| Crystal | Space group | Theory | vF,rms [×10⁵ m/s] |
|---|---|---|---|
| barium vanadium zinc boride Ba2VZn4B3 | P-4m2 | ML-r2SCAN meta-GGA | 3.23 |
| intermetallic TaGa12Mo3 | P4/mmm | ML-r2SCAN meta-GGA | 4.24 |
| palladium vanadium selenide Pd2VSe6 | Immm | ML-r2SCAN+rVV10 | 2.99 |
| silver calcium manganese bromide Ag2CaMnBr8 | P2/m | ML-r2SCAN+U+rVV10 | 1.85 |
| calcium palladium antimonide Ca2PdSb2 | C2/m | ML-r2SCAN meta-GGA | 4.27 |
| Sr2LiGd2Zn6Pd2 | Pmn21 | ML-r2SCAN meta-GGA | 3.82 |
| intermetallic Ba2AuIn4Ga3 | P-4m2 | ML-r2SCAN meta-GGA | 6.82 |
| Y2Pd4As3Si | P-4m2 | ML-r2SCAN meta-GGA | 5.65 |
| La4Nd8As9P3 | Immm | ML-r2SCAN meta-GGA | 3.61 |
| Ba5Ga2Ni | I4/mcm | ML-r2SCAN meta-GGA | 2.40 |
| Y2Pt6Ge3 | P-62m | ML-r2SCAN meta-GGA | 3.99 |
| LaPtZnGa | Pmmm | ML-r2SCAN meta-GGA | 5.75 |
| strontium zinc germanide Sr4Zn3Ge | Amm2 | ML-r2SCAN meta-GGA | 3.56 |
| intermetallic Ca3PdGa3Sn2 | P-62m | ML-r2SCAN meta-GGA | 6.18 |
| Ca6CoCu12Pd9Au2 | P2/m | ML-r2SCAN meta-GGA | 5.35 |
| Y2MgZn20GaAu2 | C2/m | ML-r2SCAN meta-GGA | 7.60 |
| magnesium copper barium arsenide Mg2Cu5BaAs2 | P4/mbm | ML-r2SCAN meta-GGA | 6.27 |
| cesium rubidium oxide Cs4Rb2O | P21/m | ML-r2SCAN meta-GGA | 3.63 |
| tantalum vanadium carbide Ta2VC3 | P4bm | ML-r2SCAN meta-GGA | 4.83 |
| intermetallic Cu2IrRh9 | P4/mmm | ML-r2SCAN meta-GGA | 3.53 |
| strontium lanthanum yttrium silicide SrLaY2Si | P4/mmm | ML-r2SCAN meta-GGA | 2.79 |
| barium palladium tin phosphide Ba2Pd6SnP | R-3m | ML-r2SCAN meta-GGA | 3.76 |
| intermetallic Y9Al5In15Pd3 | P4/mmm | ML-r2SCAN meta-GGA | 5.08 |
| intermetallic MoMn5Al4 | P4/mmm | ML-r2SCAN meta-GGA | 3.73 |
| MgMnGe | P4/nmm | ML-r2SCAN meta-GGA | 3.35 |
| intermetallic ScPd4Ni | C2/m | ML-r2SCAN meta-GGA | 4.40 |
| intermetallic LaAu3Pt | Cmcm | ML-r2SCAN meta-GGA | 5.91 |
| Er3Zr6Ga4Ni5Ge6 | C2/c | ML-r2SCAN meta-GGA | 2.37 |
| ZrMgAs | I4/mmm | ML-r2SCAN meta-GGA | 6.15 |
| intermetallic La8Al2Bi | C2/m | ML-r2SCAN meta-GGA | 2.49 |
| intermetallic La3NbW28 | Pm-3m | ML-r2SCAN meta-GGA | 4.90 |
| CaMg2Zn21Ag8Pd7 | P4mm | ML-r2SCAN meta-GGA | 8.9 |